Values estimated by a neural network for real and hypothetical materials (not calculations).

With ML-HSE06, we obtain for SrBi6O4(PO4)4 (P3, trigonal) an ε_inf of 3.97.
With ML-r2SCANh, we obtain for Bi6ZnO8(SO4)2 (C2) an ε_inf of 4.23.
Calculations on Sr3Co2IrO9 (C2, monoclinic) with ML-r2SCAN+U and HSE06 yield an ε_inf of 6.64.
Calculations on Ag2SnGeCl6 (P-1) with ML-r2SCAN yield an electronic contribution to the dielectric constant from r2SCAN of 4.43.
Calculations on Zn(BH4)2 (C2/m, monoclinic) with ML-r2SCAN and r2SCAN+rVV10 yield an ε_inf of 2.78.
Calculations on Be3Sr2CaTe6 (C2/m, monoclinic) with ML-r2SCAN and r2SCAN+rVV10 yield an ε_inf of 5.89.
With ML-r2SCAN+U and HSE06, we obtain for CoNb2(P2O7)3 (P2_1/c, monoclinic) an ε_inf of 2.92.
With ML-r2SCAN+U and HSE06, we obtain for HgMnScF6 (P321, trigonal) an ε_inf of 2.47.
Calculations on TaTl2CuOs2S4I4 (P2/c, monoclinic) with ML-r2SCAN yield an electronic contribution to the dielectric constant from r2SCAN of 7.73.
Calculations on V2O5·H2O (P1, triclinic) with ML-r2SCAN yield an electronic contribution to the dielectric constant from r2SCAN of 4.90.
With ML-r2SCAN, we obtain for Ge(SeO3)2 (P2_1/c, monoclinic) an electronic contribution to the dielectric constant from r2SCAN of 3.36.
Calculations on AgAc(SeO4)2 (I-4, tetragonal) with ML-r2SCAN yield an ε_inf of 3.46.
Calculations on Ba2CaSO6 (Fm-3m) with ML-HSE06 yield an ε_inf of 3.48.
With ML-HSE06, on the structure from r2SCAN+rVV10, we obtain for KSb2S4 (P-1, triclinic) a high-frequency dielectric constant (HSE06) of 7.05.
With ML-HSE06, we obtain for NaBr (Fm-3m, cubic) an ε_inf of 2.73.
Calculations on LiSbV2O7 (C2, monoclinic) with ML-HSE06, on the structure from r2SCAN yield a high-frequency dielectric constant (HSE06) of 4.26.
Calculations on Sc3Al3Ga2Se11 (Cc) with ML-HSE06, on the structure from r2SCAN+rVV10 yield a high-frequency dielectric constant (HSE06) of 6.77.
With ML-r2SCAN, we obtain for Ga5As3S3 (Cm, monoclinic) an electronic contribution to the dielectric constant from r2SCAN of 8.1.
Calculations on CdAlSiAs3 (P3_1, trigonal) with ML-HSE06 yield an ε_inf of 9.8.
Calculations on BaMn2(As2O7)2 (R-3, rhombohedral) with ML-HSE06 yield an ε_inf of 3.39.
Calculations on In6Mo6W5O33 (I41/a) with ML-PBEsol+U yield an ε_inf of 6.96.
With ML-HSE06, we obtain for BeCo3Al8O16 (P63mc) an ε_inf of 3.25.
Calculations on Sr3AgGaO6 (R-3c, rhombohedral) with ML-r2SCAN yield an ε_inf of 5.05.
With ML-HSE06, we obtain for Ag2P2Se6 (P2_1/c, monoclinic) an ε_inf of 6.91.